Learned estimates of DFT results.

Within ML-r²SCAN, tetragonal Sc4Mn3Sb4Mo in I-42m is found to have a predicted energy gap of 0.0 eV.
Within ML-r²SCAN, a single Au ↔ Ge site swap in hexagonal LaAuGe in P63mc (charge: 0) is found to have a defect formation energy E_form of a closely spaced antisite pair of 0.7 eV.
Within ML-r²SCAN, rhombohedral Y2Sc9V3Fe18 in R-3m is found to have a predicted energy gap of 0.0 eV.
Within ML-r²SCAN, trigonal Fe10Co9Ni6Pd2Rh3 in P3m1 is found to have a modulus of rigidity of 82 GPa.
cubic FeCoRhGe in F-43m was studied in ML-r²SCAN, where its free-carrier plasma frequency equals 5.4 eV.
Within ML-r²SCAN, rhombohedral Sc2HfN2 in R-3m is found to have a modulus of rigidity of 67 GPa.
Within an ML model of the study of a defect (r2SCAN, against HSE06's band edges, with one trapped carrier's self-interaction removed), nickel replacing germanium (Ni_Ge) in orthorhombic Y2GeO4 in Pnma (remark: further charges may be stable) is found to have a defect formation energy at mid-gap under the most favorable growth conditions of 1.5 eV.
Within ML-r²SCAN, amorphous B63Ge37 oxide (remark: a learned potential made the glass) is found to have a low-frequency dielectric constant of 4.3.
Within ML-r2SCAN+rVV10, CsLi3MgBr6 in P-1 is found to have an E_form of -1.8 eV per atom.
hexagonal Sr2Ag3Sn6 in P-62m was studied in ML-r²SCAN, where its predicted energy gap equals 0.0 eV.
amorphous As27Si7Ga18Te32Se16 was studied in ML-r2SCAN+D3 (remark: a learned potential made the glass), where its predicted band gap Eg excluding band-tail states equals 1.3 eV.
Within ML-r2SCAN+rVV10, amorphous Zr67Hf17P10Ti6 oxide (remark: a learned potential made the glass) is found to have a tensile modulus of 126 GPa.
Within ML-r²SCAN, the (101) surface of Ba24Mg11LuO36 in Amm2 is found to have a surface energy per unit area of 0.6 J/m^2.
BeO(11-20) grown on MnTe(10-10), lattice match 2 was studied in ML-r2SCAN+rVV10 with HSE06 band edges, where its valence band offset (film relative to the substrate) equals -3.2 eV.
orthorhombic Al15Zn20Ni4Au5 in Pnnn was studied in ML-r²SCAN, where its free-carrier plasma frequency equals 4.3 eV.
Within an ML model of a dielectric-dependent hybrid + SOC, the β-(Al0.375Ga0.625)2O3–β-AlGaO3 heterointerface, pseudomorphic on β-Al1.5In0.25Ga0.25O3(001) (remark: this method failed a lab check) is found to have a conduction band offset (second layer relative to the first layer) of 0.3 eV.
Within ML-r²SCAN, La5Ge4P6Ir6Pt4 in I4/mmm is found to have a free-carrier plasma frequency of 2.9 eV.
monoclinic Na3TlF6 in P21/c was studied in ML-r²SCAN, where its valence-band hole effective mass equals 13 mₑ.
amorphous Nb3S77Se20 was studied in ML-r²SCAN (remark: a learned potential made the glass), where its low-frequency dielectric constant equals 5.5.
the SrZrO3–SrZr0.25Sn0.75O3 heterointerface, pseudomorphic on Sr0.5Pb0.5Hf0.75Ge0.25O3(001) was studied in an ML model of a dielectric-dependent hybrid + SOC (remark: this method failed a lab check), where its valence band offset (first layer relative to the second layer) equals 0.1 eV.
Within ML-r²SCAN, amorphous 63Al2O3–37Na2O (mol%) (remark: a learned potential made the glass) is found to have a low-frequency dielectric constant of 7.4.
a (11-22)-oriented hexagonal AcHgIn surface in P63mc was studied in ML-r2SCAN+rVV10, where its workfunction equals 3.3 eV.
LaZn5(10-10) on CoAsS(120) was studied in ML-r2SCAN+rVV10 with HSE06 band edges (remark: this method failed a lab check), where its φBn equals 0.8 eV.
Within ML-r²SCAN, a neutral platinum monovacancy (V_Pt) in tetragonal Fe4Rh3Pt in I4/mmm (Pt-rich) is found to have a formation enthalpy of 2.4 eV.